ML estimates for real and hypothetical materials

ML-r2SCAN+U shifted to the HSE06 gap run on LiCuVF7 in C2/c, #15 finished: estimated onset above band gap = 0.05 eV
ML-r2SCANh run on Mg7Hg8NiS16 in C2/m, #12 finished: magnetisation = 0.01 T
ML-r2SCAN+rVV10 with HSE06 band edges run on MgMoO4(010)/YCuO2(11-22) heterointerface finished: conduction offset (film less substrate) = -1.3 eV
ML-r²SCAN run on PdAg2F in P-6m2, #187 finished: states at the Fermi level = 0.25 per eV per atom